ML estimates (not calculations)

ML-r2SCAN meta-GGA predicts that a V_N^0 center in Mg7N9Nb2 (space group Fm-3m) (μ_N at the N-rich limit) has a defect formation energy of -0.76 eV.
ML-r2SCAN+rVV10 gives a V_Te^0 center in Ba2Ge4NaRbTe (space group P-42m) (μ_Te at the Te-rich limit) a defect formation energy of 3.77 eV.
ML-r2SCAN+rVV10 gives a Vac_S^0 center in PdS2V (space group R-3m) (μ_S at the S-rich limit) a defect formation energy of 2.93 eV.
ML-r2SCAN+rVV10 predicts that a V_Ru^0 center in BiMgRu (space group P4/nmm) (μ_Ru at the Ru-rich limit) has a defect formation energy of 0.03 eV.
ML-r2SCAN meta-GGA predicts that a neutral Sc vacancy in Sc5Ga (space group Cmmm) (Sc-rich) has a defect formation energy of 1.30 eV.
ML-r2SCAN+rVV10 predicts that a V_Sn^0 center in Sb7SnTe8 (space group Fm-3m) (μ_Sn at the Sn-rich limit) has a defect formation energy of -0.23 eV.
ML-r2SCAN meta-GGA predicts that a V_Mg^0 center in BMgOS (space group P2_1/c) (μ_Mg at the Mg-rich limit) has a defect formation energy of 3.08 eV.
ML-GGA-PBEsol gives a neutral Ca vacancy in CaAl2Ga3 (space group P6/mmm) (Ca-rich) a defect formation energy of 2.10 eV.
ML-r2SCAN+U gives a Vac_V^0 center in Mg2O3V (space group I4/mmm) (μ_V at the V-rich limit) a defect formation energy of 0.77 eV.
ML-r2SCAN+rVV10 predicts that a V_S^0 center in La2S12Te6Zr3 (space group R-3m) (μ_S at the S-rich limit) has a defect formation energy of 1.78 eV.
ML-r2SCAN meta-GGA predicts that a V_Rh^0 center in PdPt2Rh (space group P4/mmm) (μ_Rh at the Rh-rich limit) has a defect formation energy of 0.93 eV.
ML-r2SCAN meta-GGA predicts that a V_N^0 center in InMg2N (space group R-3m) (μ_N at the N-rich limit) has a defect formation energy of 2.44 eV.
ML-r2SCAN meta-GGA gives a V_Ru^0 center in CFeRu2 (space group Pnma) (μ_Ru at the Ru-rich limit) a defect formation energy of 1.45 eV.
ML-r2SCAN+rVV10 gives a V_In^0 center in HgIn4Se3 (space group P-43m) (μ_In at the In-rich limit) a defect formation energy of 0.46 eV.
ML-r2SCAN+U gives a V_As^0 center in As2Mg2O8Sr (space group R-3) (μ_As at the As-rich limit) a defect formation energy of 9.34 eV.
ML-r2SCAN meta-GGA predicts that a V_S^0 center in BiNaS2 (space group P2_1/c) (μ_S at the S-rich limit) has a defect formation energy of 1.87 eV.